Estimated by a model fitted to DFT

{"formula": "MoN (10-10)/NbFeSb (110) junction", "xc": "ML-predicted r²SCAN+rVV10", "remark": "this method failed a lab check: work of separation", "work of separation W_sep [J/m2]": 3}
{"formula": "TiSi2 (010) (Cmcm)/ScNbO4 (010) junction", "xc": "ML-predicted r²SCAN+rVV10", "remark": "this method failed a lab check: work of separation", "work of separation W_sep [J/m2]": 2.1}
{"formula": "NbP (001)/NaI (100) junction", "xc": "ML-predicted r²SCAN+rVV10", "remark": "this method failed a lab check: work of separation", "work of separation W_sep [J/m2]": 0.8}
{"formula": "Y2BiO2 (103)/CrO2 (100) junction", "xc": "ML-predicted r²SCAN+rVV10", "work of separation W_sep [J/m2]": 2.1}
{"formula": "CuSbS2 (001)/BeSe (111)A junction", "xc": "ML-predicted r²SCAN+rVV10", "work of separation W_sep [J/m2]": 0.6}
{"formula": "Zr (10-11)/Ti3AlN (110) junction", "xc": "ML-predicted r²SCAN+rVV10", "work of separation W_sep [J/m2]": 4}
{"formula": "monoclinic Al2O3 (100)/CeO2 (110) junction", "xc": "ML-predicted r²SCAN+rVV10", "work of separation W_sep [J/m2]": 1.1}
{"formula": "Ru (10-11)/Pd2Si (10-10) junction", "xc": "ML-predicted r²SCAN+rVV10", "work of separation W_sep [J/m2]": 4.3}
{"formula": "Bi (0001)/NiSb (0001) junction", "xc": "ML-predicted r²SCAN+rVV10", "work of separation W_sep [J/m2]": 1.4}
{"formula": "LaGa2 (10-11)/TiSi2 (001) (Fddd) junction", "xc": "ML-predicted r²SCAN+rVV10", "work of separation W_sep [J/m2]": 2.1}
{"formula": "Cr2AlC (0001)/In (001) junction", "xc": "ML-predicted r²SCAN+rVV10", "work of separation W_sep [J/m2]": 3}
{"formula": "PdHg (101)/rhombohedral InSe (0001) junction", "xc": "ML-predicted r²SCAN+rVV10", "remark": "this method failed a lab check: work of separation", "work of separation W_sep [J/m2]": 0.6}